| compound | space group | case | theory | remark | result |
|---|---|---|---|---|---|
| triclinic CsS3Si | P-1 | - | ML-HSE06 hybrid DFT | - | electronic permittivity 3.76 |
| rhombohedral H6MgSn | R-3m | - | ML-r2SCAN meta-GGA | - | hole mass 0.78 m_e |
| monoclinic O6SrVW2 | C2/c | - | ML-r²SCAN+U | - | hole mass 4.9 m_e |
| FeGaAsTe | Pna21 | (110) surface | ML-r²SCAN+rVV10 | - | surface energy 0.62 J/m2 |
| orthorhombic PtRhV(001) slab | Amm2 | - | ML-r2SCAN meta-GGA | - | adsorption energy of H by r2SCAN -0.60 eV |
| a-B0.21C0.34N0.31H0.14 (ρ = 3.148 g/cm³) | - | - | ML-r²SCAN+rVV10 | a learned potential made the glass | formation energy -0.12 eV/atom |
| Ti20Ga9Co5B6 | P4/mmm | neutral Ga vacancy, Ga-rich | ML-r²SCAN+rVV10 | - | defect formation energy 2.68 eV |
| monoclinic IrLa4Pd(100) slab | P21/m | - | ML-r2SCAN meta-GGA | - | surface energy 0.70 J/m2 |
| SiGe with an amorphous Ta0.6Si0.4O2.3 overlayer | - | - | ML-r²SCAN with hybrid band edges | a learned potential made the glass; this method failed a lab check | electron barrier 1.27 eV |
| hexagonal InN3P3YZn6 | P63/mmc | - | ML-DD-r²SCANH with spin-orbit coupling | - | predicted band gap 1.01 eV |
| NaN3 (01-12) (R-3m) on top of Cu2ZnSnSe4 (001) (I-4) | - | - | ML-r²SCAN+rVV10 | this method failed a lab check | work of separation 0.38 J/m² |
| trigonal InLi5Te3 | P-3m1 | - | ML-r²SCAN+rVV10 | - | bulk modulus 26.3 GPa |
| amorphous Ge34Al17Se49 | - | - | ML-r²SCAN+rVV10 | a learned potential made the glass | density 4.44 g/cm³ |
| monoclinic iron tetraphosphide (FeP4) | P21/c | - | ML-r2SCAN meta-GGA | - | mean lattice thermal conductivity with one isotope of each element at 300 K by the Boltzmann equation in r2SCAN 33 W/(m K) |
| monoclinic Gd2MgO6Zr | P21/c | Zr-on-Mg antisite defect (ZrMg) | ML-DD-RSH-CAM | further charges may be stable | transition level above valence band (+1/0) 6.17 eV |
| In0.125Ga0.875As0.125P0.875/In0.125Al0.0625Ga0.8125As0.3125P0.6875 on GaAs(001) | - | - | ML-HSE06+SOC | this method failed a lab check | electron barrier from the first layer into the second 0.05 eV |